Values estimated by a neural network (not calculations).

Task: estimate the ML-DFT-r2SCAN result for orthorhombic Sc7SbS5 (space group Cmcm).
Answer: resistivity times mean free path 25.4 ×10⁻¹⁶ Ω m²